Task: estimate the ML-r2SCAN+rVV10 with HSE06 band edges result for a Pt(100) contact to PtTe2 monolayer (remark: this method failed a lab check).
Answer: electron barrier 1.00 eV

Q: What does ML-r2SCAN+rVV10 give for a neutral S vacancy (V_S) in ScCeBa3S6 (R-3c) (S-rich regime)?
A: The defect formation energy is 4.96 eV.

Q: What does ML-r2SCAN, from the Fermi surface give for Hf4ON3 (P-3m1)?
A: The mean plasma frequency is 3.97 eV.

Q: What does ML-r2SCAN give for GaScTe3 (Cmc2_1)?
A: The energy of formation is -0.91 eV/atom.

Q: What does ML-r2SCAN+rVV10 with HSE06 band edges give for a V(110) contact to GaTe monolayer (remark: this method failed a lab check)?
A: The electron barrier is 0.63 eV.

Q: What does an ML model of the study of adsorption in HSE06+D4 (starting from r2SCAN+rVV10's structures) give for Al2CuTh(010) surface (Cmcm)?
A: The adsorption energy of S by HSE06+D4 is -2.96 eV.

Task: estimate the ML-r2SCAN result for AlSrGe5O2N7 (P1) (at T = 300 K).
Answer: isotopically pure lattice thermal conductivity 3.06 W/(m K)

Q: What does ML-r2SCAN+rVV10 give for double-layer Ta2S (remark: this method failed a lab check)?
A: The work of separation is 0.622 J/m².